Output of a DFT surrogate.

According to ML-r2SCAN meta-GGA, MoW7Ca7RaO32 (C2, No. 5) has a modulus of rigidity (G) of 35.6 GPa.